Output of a DFT surrogate (not first-principles results):

Mn3Co4Mg in No. 139 by ML-r2SCAN => vib. free energy (100 K) 41.2 meV/atom